Surrogate-model predictions

surrogate HSE06 run on β-Ga2O3, Mn-on-Ga substitution adjacent to the Al_Ga substitutional defect (remark: shallow levels aren't counted) finished: (+2/+1) level measured from the valence band maximum = 0.54 eV
surrogate r2SCAN run on InP (F-43m), W migration by the vacancy mechanism, zinc-blende, on In's site, paired with a vacancy of In, charge 0 finished: migration barrier = 2.13 eV
estimated HSE06 run on bixbyite In2O3 (Ia-3), first-neighbour pair formed by a vacancy on the In sublattice and an extra Mn atom between lattice sites (remark: shallow levels aren't counted) finished: +3/+2 thermodynamic level below the CBM = 2 eV
surrogate HSE06 run on c-BN, nearest-neighbor pair of an indium atom occupying a boron site and substitutional gallium on the boron sublattice finished: association energy for Ga_B(0) + In_B(+1) → Ga_B–In_B(+1) = -0.05 eV
ML-HSE06 run on alpha-Al2O3, N_O substitutional defect and a single Cu atom replacing Al on neighbouring sites finished: stabilization energy of the pair in Cu_Al(-1) + N_O(0) → Cu_Al–N_O(-1) = 0.77 eV
ML-predicted HSE06 run on wurtzite GaN, B_Ga-Te_N pair finished: binding energy (positive if they attract) (Fermi level at mid-gap) = 1.21 eV
ML-HSE06 run on zinc-blende CdTe, Te vacancy paired with a Co interstitial (remark: shallow levels aren't counted) finished: E(+3/+1) − E_VBM = 0.6 eV
surrogate HSE06 run on 4H-SiC, substitutional Al on the Si sublattice next to Cl at a C site (remark: shallow levels aren't counted) finished: thermodynamic charge transition level (0/-1) from the valence band = 2.94 eV
surrogate HSE06 run on ZrO2, Ge in interstitial configuration with charge +4, tetragonal finished: migration barrier = 2.56 eV
ML-HSE06 run on baddeleyite-type HfO2, substitutional Cd on the Hf site adjacent to one Ca atom in place of a host Hf atom finished: pair binding energy (Ca_Hf(0) + Cd_Hf(-1) → Ca_Hf–Cd_Hf(-1)) = 1.04 eV
surrogate HSE06 run on anatase (TiO2), substitutional indium on the titanium sublattice next to molybdenum substituting for titanium finished: charge-neutral pair binding energy = 2.69 eV
ML-HSE06 run on SiO2 (P3221), +2 state of Te(O) diffusing via V(O), α-quartz finished: long-range migration barrier = 4.23 eV
ML-predicted HSE06 run on diamond cubic Si, 1NN complex of one Na atom in an interstitial position with Sb at a site normally held by Si finished: binding energy of the pair in charge state +2 = -0.39 eV
ML-estimated HSE06 run on C-type Y2O3, nearest-neighbour pair of one O atom in an interstitial position and an interstitial Be atom finished: binding energy, neutral complex from neutral partners = 6.16 eV
ML-predicted r2SCAN run on bulk 2H-MoS2, diffusing Y interstitials, q = +1 finished: migration barrier = 1.49 eV
estimated HSE06 run on SiGe, ordered as zinc blende (the real alloy is random), 0 state of diffusing Co interstitials finished: hopping barrier for long-range diffusion = 0.39 eV